A fitted model's guesses for known or invented materials (not first-principles results):

[ML-r²SCAN+rVV10 with HSE06 band edges] ZrC(100)/Ag2BaSnS4(001) Schottky contact (remark: this method failed a lab check): Schottky barrier to the conduction band = 0.8 eV
[ML-r²SCAN+rVV10] Pb3As(11-20) in P63cm: surface energy = 0.4 J/m^2
[ML-r²SCAN+rVV10 with HSE06 band edges] Fm-3m Co2MnSi(110) on F-43m GaSb(110) (remark: this method failed a lab check): Schottky barrier to the conduction band = 0.2 eV
[ML-r2SCAN] Ni4Ta3(10-14) in R-3: workfunction = 4.3 eV